# Learned estimates of DFT results for known or invented materials (not first-principles results)

| Compound | Space group | Case | Method | Remark | Result |
|---|---|---|---|---|---|
| crystalline Nb₃RuN₄ deposited on amorphous ZrO₂ | - | - | ML-r2SCAN | a learned potential made the glass; this method failed a lab check | effective work function of the metal on the dielectric 3.75 eV |
| GdZn₁₅InAg₁₈Au₉ | P1, triclinic | - | ML-r2SCAN | - | plasma frequency ωp 5.04 eV |
| OsTe₂Cl₁₂ (010) | Fdd2, orthorhombic | - | ML-r2SCAN+rVV10 | - | surface energy γ 0.13 J m⁻² |
| Hf₂₁Mg₆Bi₂As₇C₈ (010) | Pc, monoclinic | - | ML-r2SCAN | - | WF 3.72 eV |
| HoRu₂Bi₂ | I4/mmm, tetragonal | - | ML-r2SCAN | - | K0 72 GPa |
| PbYb₆O₄(PO₄)₄ | P1̄, triclinic | - | ML-HSE06 | without LO-TO splitting | top zone-centre optical mode 1146 1/cm |
| CdZnTe₂(100) [zincblende (110)]/CaMg₂N₂(0001) | - | - | ML-r2SCAN+rVV10 | this method failed a lab check | W_sep 0.51 J m⁻² |
| Al₃Sc(111) on top of ZrO₂(100) (polar orthorhombic hafnia type) | - | - | ML-r2SCAN+rVV10 with HSE06 band edges | - | n-type barrier height 1.16 eV |
| ordered MgTe₀.₇₅S₀.₂₅ | Pmm2, orthorhombic | - | ML-r2SCAN | - | r2SCAN electronic dielectric constant 4.81 |
| KGaS₂ (101̄0) | P3m1, trigonal | - | ML-r2SCAN | - | surface energy γ 0.19 J m⁻² |
| VW₂O₆ (211) | P4₂/mnm, tetragonal | - | ML-RPBE | - | energy of carbon adsorption with the revised Perdew–Burke–Ernzerhof (RPBE) functional 3.30 eV |
| amorphous Si86Sr14 oxynitride with 32% N | - | - | ML-r2SCAN+rVV10 | a learned potential made the glass | mass density ρm 2.88 g/cc |
| BaAl₂Sb₂O₇ | R32, rhombohedral | K_{Ba} | ML-DD-RSH-CAM | further charges may be stable | acceptor ionization energy (-1/0) 1.44 eV |
| MnNi₃/GaP(110) interface | - | - | ML-r2SCAN | - | areal energy density of the interface 1.23 J m⁻² |
| Cs4Ti2BeCuS8 | C2/c | - | ML-HSE06 | - | predicted electronic band gap 1.55 eV |
| ScRe₂ | P6₃/mmc, hexagonal | - | ML-r2SCAN | - | electrical resistivity at 300 K 52 μΩ cm |